Estimated by a model fitted to DFT

1. PdGe(111) on top of PdSi(111): surrogate r2SCAN+rVV10 work of separation 2.5 J m-2
2. CuAu(110) on top of FeNi3(111): surrogate r2SCAN+rVV10 work of separation 3.5 J m-2